Machine-learning estimates, not calculations

{"compound": "monoclinic LaTaO₄(100) on a trirutile MgSb₂O₆(001) substrate", "method": "ML-estimated r²SCAN+rVV10", "ideal work of separation (W_sep) [J/m²]": 1.5}
{"compound": "hexagonal Ti₂InN(101̄0) on a cubic HfPdSn(110) substrate", "method": "ML-estimated r²SCAN+rVV10", "remark": "this method failed a lab check: work of separation", "ideal work of separation (W_sep) [J/m²]": 1.8}
{"compound": "Re(0001) on ZrSi2(001) (C49 structure)", "method": "ML-estimated r²SCAN+rVV10", "remark": "this method has passed no lab check, and failed one on pairs that react", "separation work [J/m²]": 4.1}
{"compound": "cubic LaMg(100) on a cubic ZrMo₂(100) substrate", "method": "ML-estimated r²SCAN+rVV10", "ideal work of separation (W_sep) [J/m²]": 2.9}
{"compound": "hexagonal Ti₂AlC(0001) on a hexagonal AlB₂(0001) substrate", "method": "ML-estimated r²SCAN+rVV10", "ideal work of separation (W_sep) [J/m²]": 7.2}
{"compound": "face-centered cubic Pd(100) on a cubic CuCl(100) substrate", "method": "ML-estimated r²SCAN+rVV10", "remark": "this method failed a lab check: work of separation", "ideal work of separation (W_sep) [J/m²]": 1.6}
{"compound": "orthorhombic Sr₃GeO(010) on a tetragonal Ba₄Sb₂O(001) substrate", "method": "ML-estimated r²SCAN+rVV10", "ideal work of separation (W_sep) [J/m²]": 0.9}
{"compound": "tetragonal ZrSiS(001) on an antifluorite Na₂Te(111) substrate", "method": "ML-estimated r²SCAN+rVV10", "remark": "this method failed a lab check: work of separation", "ideal work of separation (W_sep) [J/m²]": 0.3}